Na(110)/Hf-ended SrHfO3(101) stack by ML-r2SCAN+rVV10 (remark: this method failed a lab check) => interfacial work of separation 0.8 J/m2